Surrogate-model predictions

Within ML-estimated HSE06 hybrid DFT, Lu on Hf's site next to interstitial Na in monoclinic HfO2 (P21/c) is found to have a binding energy E_b for E_F at midgap (isolated defects minus complex) of 0.33 eV.
Within ML-predicted HSE06 hybrid DFT, interstitial F next to interstitial Na in monoclinic ZrO2 (P21/c) is found to have a binding energy E_b for F_i¹⁻ + Na_i¹⁺ ⇌ (F_i–Na_i)⁰ (isolated defects minus complex) of 0.64 eV.
Within estimated HSE06 hybrid DFT, a Mg atom occupying an In lattice site complexed with an interstitial Mn atom in bixbyite indium(III) oxide is found to have a binding energy E_b for Mg_In¹⁻ + Mn_i¹⁺ ⇌ (Mg_In–Mn_i)⁰ (isolated defects minus complex) of 0.94 eV.
Within ML-estimated HSE06 hybrid DFT, N on C's site next to Se on C's site in 4H-SiC (P63mc) is found to have a binding energy E_b for E_F at midgap (isolated defects minus complex) of -0.84 eV.
Na on Al's site next to Na on Al's site in alpha-Al2O3 (R-3c) was studied in ML-predicted HSE06 hybrid DFT, where its binding energy E_b for Na_Al²⁻ + Na_Al¹⁻ ⇌ (Na_Al–Na_Al)³⁻ (isolated defects minus complex) equals -0.1 eV.
Within ML-HSE06 hybrid DFT, C on O's site next to Sr on Si's site in alpha-quartz SiO2 (P3221) is found to have a binding energy E_b for C_O⁰ + Sr_Si⁰ ⇌ (C_O–Sr_Si)⁰ (isolated defects minus complex) of 4.94 eV.
Ga on Be's site next to interstitial F in wurtzite BeO (P63mc) was studied in ML-estimated HSE06 hybrid DFT, where its binding energy E_b for Ga_Be³⁻ + F_i¹⁻ ⇌ (Ga_Be–F_i)⁴⁻ (isolated defects minus complex) equals -0.37 eV.
Within ML-estimated HSE06 hybrid DFT, a Cu atom occupying a Ga lattice site complexed with a Sc atom occupying a Ga lattice site in gallium(III) nitride is found to have a binding energy E_b for neutral pair from neutral constituents (isolated defects minus complex) of 0.08 eV.